Estimates, from a fitted model

ML-estimated C_44 [gigapascals]:
Zr0.68Y0.32O1.909: 84
RbAg4Sn2: 15.9
Mo3Sb5.49Te1.51: 75
Ca(HS)2: 8.6
La1.7Sr0.3CuO4: 72